## HAsSnO$_5$ [P2$_1$/c]
ML-r2SCAN + SOC results
valence spin splitting coefficient α: 0.0000 eV Å

## Ca$_4$Se$_3$Cl$_2$ [C2/m]
ML-r2SCAN + SOC results
valence spin splitting coefficient α: 0.0000 eV Å

## C10H9BrRu [P21/m]
ML-r2SCAN + SOC results
valence spin splitting coefficient α: 0.0000 eV Å

## KLiThS$_3$ [Cmcm]
ML-r2SCAN + SOC results
valence spin splitting coefficient α: 0.0000 eV Å

## LaGaN2 [P3121]
ML-r2SCAN + SOC results
valence spin splitting coefficient α: 0.1231 eV Å

## Zn$_2$SiO$_4$ [Fddd]
ML-r2SCAN + SOC results
valence spin splitting coefficient α: 0.0000 eV Å

## Tl$_2$Zn$_2$CdSe$_4$ [C2/c]
ML-r2SCAN + SOC results
valence spin splitting coefficient α: 0.0000 eV Å

## C6H8KNS4 [C2/c]
ML-r2SCAN + SOC results
valence spin splitting coefficient α: 0.0000 eV Å

## Na$_2$ZrTeO$_6$ [Fm-3m]
ML-r2SCAN + SOC results
valence spin splitting coefficient α: 0.0000 eV Å

## AgSbGe2S6 [C2/c]
ML-r2SCAN + SOC results
valence spin splitting coefficient α: 0.0000 eV Å

## CaTi(VO$_4$)$_2$ [P-3]
ML-r2SCAN + SOC results
valence spin splitting coefficient α: 0.0000 eV Å

## CaNi2As2 [P63/mmc]
ML-r2SCAN + SOC results
valence spin splitting coefficient α: 0.0002 eV Å

## C$_{12}$H$_{12}$F$_4$N$_2$O$_4$ [C2/c]
ML-r2SCAN + SOC results
valence spin splitting coefficient α: 0.0000 eV Å

## C$_{15}$H$_{15}$ClS$_4$O$_4$ [P-1]
ML-r2SCAN + SOC results
valence spin splitting coefficient α: 0.0000 eV Å

## Sr$_3$Ga$_2$P$_4$ [Pnnm]
ML-r2SCAN + SOC results
valence spin splitting coefficient α: 0.0000 eV Å

## MgH$_2$SeBr$_2$ [Pm]
ML-r2SCAN + SOC results
valence spin splitting coefficient α: 0.1116 eV Å

## MnH29C32N3O9 [P-1]
ML-r2SCAN + SOC results
valence spin splitting coefficient α: 0.0000 eV Å

## C12H24RbLi3Po6 [C2/m]
ML-r2SCAN + SOC results
valence spin splitting coefficient α: 0.0000 eV Å

## NdAl2AgMo2O11 [P-1]
ML-r2SCAN + SOC results
valence spin splitting coefficient α: 0.0000 eV Å

## Ba$_2$SrLi$_4$CaP$_4$ [P-3m1]
ML-r2SCAN + SOC results
valence spin splitting coefficient α: 0.0000 eV Å

## Cs$_2$AgScCl$_6$ [Fm-3m]
ML-r2SCAN + SOC results
valence spin splitting coefficient α: 0.0000 eV Å

## Sc3Al3SeO8 [C2/c]
ML-r2SCAN + SOC results
valence spin splitting coefficient α: 0.0000 eV Å

## CaPb$_2$MgTe$_2$O$_{12}$ [I4$_1$md]
ML-r2SCAN + SOC results
valence spin splitting coefficient α: 0.0903 eV Å

## MgTi$_2$O$_2$(PO$_4$)$_2$ [P2$_1$/c]
ML-r2SCAN + SOC results
valence spin splitting coefficient α: 0.0000 eV Å

## Rb$_4$As$_2$O$_7$ [C2/c]
ML-r2SCAN + SOC results
valence spin splitting coefficient α: 0.0000 eV Å

## Ca2BeAs2 [Cmc21]
ML-r2SCAN + SOC results
valence spin splitting coefficient α: 0.1490 eV Å

## CaLa$_2$S$_4$ [Cmcm]
ML-r2SCAN + SOC results
valence spin splitting coefficient α: 0.0000 eV Å

## C$_6$H$_7$N$_3$O$_2$ [P2$_1$/c]
ML-r2SCAN + SOC results
valence spin splitting coefficient α: 0.0000 eV Å

## Sr2Lu2O5 [Pnma]
ML-r2SCAN + SOC results
valence spin splitting coefficient α: 0.0000 eV Å

## Ca11P10 [Immm]
ML-r2SCAN + SOC results
valence spin splitting coefficient α: 0.0000 eV Å

## NbIrGe [F-43m]
ML-r2SCAN + SOC results
valence spin splitting coefficient α: 0.1158 eV Å

## C$_{14}$H$_{10}$Cu$_2$N$_6$O [C2/c]
ML-r2SCAN + SOC results
valence spin splitting coefficient α: 0.0000 eV Å